Fm-3m ScN(100) on Fm-3m CaO(100) by ML-r²SCAN+rVV10 (remark: this method failed a lab check) => work of separation (WoS) 0.68 J/m^2
NaAgAl2S4 in Pc by ML-r²SCANh => high-frequency dielectric constant ε_∞ 4.21